Estimated by a model fitted to DFT

ML-estimated r2SCAN+rVV10 run on tetragonal CoPt(001)/CrB-type TaB(010) junction finished: separation work = 5.5 J m⁻²